Surrogate-model predictions

| crystal | symmetry | case | method | remark | result |
|---|---|---|---|---|---|
| 4H-silicon carbide | - | (Au_C + Si_C) complex | surrogate HSE | shallow levels aren't counted | trap level E_t − E_v (0/-1) 1.62 eV |
| monoclinic hafnium dioxide | P21/c | interstitial Co diffusion, q = +3 | surrogate HSE | - | migration barrier 3.74 eV |
| silicon (Si) | - | (Co_i + N_i) complex | surrogate HSE | - | association energy for Fermi energy at the valence band edge (> 0 is attractive) 0.39 eV |
| β-gallia | C2/m | interstitial Pd diffusion, q = 0 | surrogate HSE | - | migration barrier 0.33 eV |
| gallium(III) nitride (GaN) | - | (C_Ga + Li_i) complex | surrogate HSE | shallow levels aren't counted | trap level E_t − E_v (+1/0) 2.9 eV |
| alpha-Al2O3 | R-3c | Mg on Al's site next to Ta on Al's site | ML-estimated HSE | shallow levels aren't counted | trap level E_t − E_v (-2/-3) 7.86 eV |
| α-quartz germanium oxide | P3121 | interstitial Sb diffusion, q = +1 | ML-predicted r²SCAN | - | migration barrier 0.82 eV |
| tetragonal zirconium oxide | P42/nmc | interstitial Bi diffusion, q = -1 | ML-estimated r²SCAN | - | migration barrier 1.19 eV |
| bixbyite indium sesquioxide | - | (Ga_In + Li_In) complex | ML-predicted HSE | shallow levels aren't counted | trap depth E_c − E_t (-1/-2) 1.17 eV |
| low quartz (silicon dioxide) | - | (Ba_Si + F_i) complex | ML-estimated HSE | shallow levels aren't counted | trap level E_t − E_v (+2/+1) 0.31 eV |